Calculated results with some random noise added

4H-SiC, Ge on Si's site next to interstitial O; approximate HSE06; transition level above valence band (+1/0) 0.27 eV